* AsI$_{6}$Li$_{2}$Tl (R$\bar{3}$, No. 148): ML-r2SCAN shifted to the HSE06 gap + spin-orbit coupling refractive index perpendicular to the c axis at 589 nm 3.12
* B$_{2}$CaFKO$_{6}$Zn$_{2}$ (P$\bar{3}$1c, No. 163): ML-r2SCAN shifted to the HSE06 gap refractive index perpendicular to the c axis at 589 nm 1.66